Provenance: each value below was estimated by a machine-learned model emulating the named method, and none was calculated or measured. Some random noise has been added.

Going by ML-HSE06, the neutral-state binding energy for germanium with an extra Ni atom between lattice sites sitting right next to the Co-on-Ge substitution should be 1.4 eV.
The short answer is that the ML-r2SCAN+rVV10 relaxed work of separation for Ag(001) bonded to MgF2(100) (rutile structure) with O at 3.6 atoms per nm² in between (remark: this method failed a lab check: a work of adhesion's change between two substrates) is 0.6 J/m2.
Question: For a single Fe interstitial and the Co-on-Ga substitution on neighbouring sites in β-Ga2O3, what is the neutral-pair binding energy (positive when the pair is more stable than its separate neutral parts) in ML-HSE06? Answer: 1.2 eV.
Based on ML-HSE06, the binding energy (drop in energy from two distant neutral defects to one neutral pair) for the Mn_i defect paired with Si on the Se sublattice at nearest-neighbour distance in zinc-blende ZnSe is estimated at 3.4 eV.
The ML-HSE06 result for the interstitial detachment energy (cost of moving the added interstitial far from the cluster, all species neutral) of the dopant-decorated vacancy B4V in Ge after capturing an interstitial N atom is 4.1 eV.
The short answer is that the ML-HSE06 pair binding energy (neutral charge states, negative if unbound) for the Fe_i defect paired with interstitial Ni at nearest-neighbour distance in Ga2O3 (C2/m) is about 0.66 eV.
In this work, the best-site segregation energy (interface minus semiconductor interior) for the Co/SiGe(110) heterointerface hosting P occupying one Si site (remark: an idealized interface) at the ML-r2SCAN level is -1.0 eV.
When the Zn(0001)-on-MoSi2(110) (molybdenum disilicide structure) interface carrying 2.8 atoms/nm² of H (remark: this method has passed no lab check, and failed one on pairs that react) is treated with ML-r2SCAN+rVV10, the interfacial work of separation (both surfaces relaxed, impurity retained by the one that binds it more strongly) is 1.5 J/m2.
ML-HSE06 | the 1NN complex of B substituting for Si with the P-on-Ge substitution in SiGe (F-43m) (remark: all defects neutral) | binding energy | 1.7 eV
For the work of separation (relaxed, with the impurity staying on whichever surface gives the lower energy) of the Nb(110)/orthorhombic perovskite-type LaScO3(010) boundary decorated with 9.2 atoms/nm² of S (remark: not checked against measurements), ML-r2SCAN yields 0.8 J/m2.
The binding energy (energy released when two neutral defects form a neutral pair) obtained with ML-HSE06 for the 1NN complex of the P-on-Si substitution with W at a site normally held by Ge in SiGe, ordered as zinc blende (the real alloy is random) is about 1.76 eV.
ML-HSE06 predicts the pair binding energy (neutral charge states, negative if unbound) for Li on the Ge sublattice next to Nb substituting for Si in SiGe, ordered as zinc blende (the real alloy is random) to be 3.7 eV.
The ML-HSE06 number for the defect binding energy (pair and separate parts all uncharged, positive means bound) of the first-neighbour pair formed by the B_Si substitutional defect and the Li-on-Si substitution in SiGe, ordered as zinc blende (the real alloy is random) is 0.4 eV.
Checked the ML-r2SCAN+rVV10 relaxed work of separation (cost per unit area of detaching the film, with the impurity on the more favourable face) for the Cu(111)/rutile-type RuO2(100) junction incorporating 6.3 atoms of B per square nanometre (remark: this method has passed no lab check, and failed one on pairs that react) and got about 1.5 J/m².
The ML-r2SCAN functional places the segregation energy (best interface site versus semiconductor bulk, negative values favour pile-up) for an interstitial Co atom in the interfacial region of amorphous Al0.5Ca0.5O0.91N0.23/Si3Ge(001) (remark: an idealized interface; a learned potential made the glass) at -0.5 eV.
